Approximate values from a learned model for real and hypothetical materials:

Crystal	Space group	System	Method	Remark	Result
Y2AgIn	P4/mmm	-	ML-DFT-r2SCAN	-	formation energy -0.48 eV/atom
amorphous Si64C22N14 at 2.196 g/cm³	-	-	ML-r2SCAN+rVV10	a learned potential made the glass	Young's modulus 122 GPa
HfSn9PbO22	I4mm	-	ML-r2SCAN+rVV10	-	estimated band gap 1.50 eV
Co2BeSi	Fm-3m	-	ML-DFT-r2SCAN	-	resistivity at 300 K 4.8 μΩ cm
Hf3ScN	Cmcm	-	ML-PBEsol with spin–orbit coupling	-	resistivity at 300 K 65 μΩ cm
crystalline AlW on top of a-HfSiO4	-	-	ML-DFT-r2SCAN	a learned potential made the glass; this method failed a lab check	effective work function 4.07 eV
InGaAs (In content 12.5%)/AlAsP (P content 18.75%) heterojunction on a (001) GaAs substrate	-	-	ML-HSE06 with spin–orbit coupling	this method failed a lab check	hole barrier from the first layer into the second 0.71 eV
AgCdBS3	P-1	-	ML-r2SCANh	-	static dielectric constant 8.8
Ba8Ca8O23	Amm2	neutral vacancy on the oxygen sublattice, O-rich chemical potentials	ML-r2SCAN+U	-	formation energy 0.62 eV
1L-WSe2 contacted by TiSe2	-	-	ML-r2SCAN+rVV10 with HSE06 band edges	this method failed a lab check	electron barrier 1.80 eV
a-AlSiBOxNy (Al:Si:B = 62:27:11, O:N = 51:49)	-	-	ML-r2SCAN+rVV10	a learned potential made the glass	Young's modulus 179 GPa
a-Ge36Se24Si23Te17	-	-	ML-r2SCAN+rVV10	a learned potential made the glass	Young's modulus 38.2 GPa
K(110)/AlPO4(10−12) interface	-	-	ML-r2SCAN+rVV10 with HSE06 band edges	-	electron barrier 1.36 eV
NiAl2S4	P4/mmm	-	ML-r2SCAN+U	-	formation energy -0.93 eV/atom
LaWN3	R3c	-	ML-DFT-HSE06	-	static dielectric constant 72
ReGe	P213	-	ML-DFT-r2SCAN	-	mean linear thermal expansion at 300 K 7.4 ppm/K